Values estimated by a neural network for known or invented materials (not calculations).

amorphous Hf53La36Cu11 oxide was studied in ML-r2SCAN+rVV10 (remark: a learned potential made the glass), where its ΔE_form equals -3.58 eV atom⁻¹.
Ca4LaEr7Mg4Au16 (P1) was studied in ML-r2SCAN, where its formation enthalpy equals -0.85 eV atom⁻¹.
Within ML-r2SCAN+rVV10 with HSE06 band edges, a tetragonal VNi3 (001) contact to tetragonal SnO (001) (remark: this method failed a lab check) is found to have a φ_Bn of -0.10 eV.
Li10Se4S (R-3m) was studied in ML-r2SCAN, where its shear modulus equals 28.3 GPa.